Estimated by a model fitted to DFT

Within ML-predicted HSE06, the nearest-neighbour pair of one Be atom in place of a host Hf atom and the Nb-on-Hf substitution in monoclinic HfO2 (P21/c) (remark: shallow levels aren't counted) is found to have a transition level above valence band (-2/-3) of 4.96 eV.